Properties predicted by machine learning for possibly hypothetical materials

Calculations on orthorhombic Th7ZrSe16 in Pca2_1 with ML-r2SCAN meta-GGA yield an optical dielectric constant of 10.1.

With ML-r2SCAN meta-GGA, we obtain for Sr2GeSe2S2 in Ama2 an optical dielectric constant of 5.09.

Calculations on trigonal HfRhAg3O5 in P3m1 with ML-HSE06 hybrid DFT yield an optical dielectric constant of 5.80.

With ML-HSE06 hybrid DFT, we obtain for hexagonal GaTbO3 in P6_3cm an optical dielectric constant of 3.70.

With ML-r2SCAN meta-GGA, we obtain for orthorhombic rubidium difluorophosphate in Pnma an optical dielectric constant of 2.01.

Calculations on hexagonal AgCaSb in P6_3mc with ML-HSE06 hybrid DFT yield an optical dielectric constant of 13.1.

Calculations on orthorhombic TaCu3Te2S2 in Cmm2 with ML-HSE06 hybrid DFT yield an optical dielectric constant of 6.60.

Calculations on triclinic HfTeO4 in P-1 with ML-r2SCAN meta-GGA yield an ion-clamped dielectric constant (r²SCAN) of 4.72.